A fitted model's guesses for known or invented materials.

1. NbAsO4 [Imma]: ML-r2SCAN+U incompressibility 73 GPa
2. Ba0.5Sr0.5HfO3/Y0.5Bi0.5Sc0.25Lu0.75O3 heterojunction, pseudomorphic on LaLuO3(001): an ML model of a dielectric-dependent hybrid + SOC (remark: this method failed a lab check) conduction band offset of Y0.5Bi0.5Sc0.25Lu0.75O3 with respect to Ba0.5Sr0.5HfO3 -0.55 eV
3. Ge0.8Tm0.2O1.9/4H-SiC interface: ML-r2SCAN with hybrid band edges (remark: a learned potential made the glass; this method failed a lab check; 4f levels left out) conduction band offset of Ge0.8Tm0.2O1.9 with respect to 4H-SiC 0.01 eV
4. SrZrSeS2 [Pnma], temp. 300 K: ML-r²SCAN isotope-pure lattice thermal conductivity (LTC) 1.77 W/m-K